ML-r²SCAN predicts that RhMg4Ga3 (P4/mmm, tetragonal) has a ΔHf of -0.27 eV per atom. ML-DD-RSH-CAM gives a Ge-on-Sn antisite defect in ordered Sn0.25Ge0.75O2 (Immm, orthorhombic) (remark: further charges may be stable) a (+1/0) CTL above the VBM of 1.17 eV. ML-r2SCAN+rVV10 gives La4Pt2I (R-3m, rhombohedral) a ΔHf of -1.14 eV per atom. ML-HSE06+SOC gives the junction between Ga0.1875In0.8125P and germanium, coherently strained to (001)-oriented In0.5625Al0.4375P (remark: this method failed a lab check) a valence-band offset (In0.8125Ga0.1875P minus Ge) of -0.90 eV. ML-r2SCAN+rVV10 with HSE06 band edges gives hexagonal chromium aluminum carbide (0001) deposited on monoclinic lanthanum niobate (22-1) (remark: this method failed a lab check) an n-type barrier height of 1.17 eV. ML-r2SCAN with HSE06 band edges gives Mg vacancy in Mg2CdSe3 (C2/m) (in the growth that favours it most) (remark: further charges may be stable) a formation energy with the Fermi level at midgap of 0.53 eV. ML-r²SCAN gives La2Pd3PtGa4 (F-43m, cubic) a bulk modulus K of 110 GPa. ML-r2SCAN+D3 predicts that a-Ga12S56Sb3Si29 (remark: a learned potential made the glass) has an estimated band gap excluding tail states of 2.20 eV. ML-r2SCAN+rVV10 predicts that a neutral Hg vacancy in ordered HgS0.5Se0.5 (R3m, rhombohedral) (under mercury-rich conditions) has a defect formation energy of 1.46 eV. ML-r²SCAN gives NdSc3(BO3)4 (R32) (remark: without LO-TO splitting) a maximum zone-center phonon frequency (no LO-TO splitting) of 1301 cm-1. ML-r2SCAN+rVV10 with HSE06 band edges gives the Ti-terminated calcium titanate (010)/platinum(001) interface an n-type barrier height of 1.11 eV. ML-r²SCAN gives the ScNi2Ga/InGaP2(110) interface an interfacial energy of -0.12 J/m2. ML-r2SCAN with HSE06's shift predicts that a-Ta0.51Hf0.27Ti0.12Mg0.1O2.155 (remark: a learned potential made the glass; this method failed a lab check) has an estimated Tauc gap of 4.52 eV. an ML model of a dielectric-dependent hybrid+SOC gives the junction between strontium hafnate and Pb0.5Sr0.5ZrO3, coherently strained to (001)-oriented LaAl0.5Y0.5O3 (remark: this method failed a lab check) a conduction-band offset (Sr0.5Pb0.5ZrO3 minus SrHfO3) of -0.91 eV. ML-r2SCAN+rVV10 with HSE06 band edges gives Im-3m Cs(100) on Fm-3m Rb2Te(111) (remark: this method failed a lab check) an n-type barrier height of 0.04 eV. ML-r²SCAN gives MnCoCuZn (I-4m2, tetragonal) a Drude plasma energy ħΩ_p of 5.23 eV.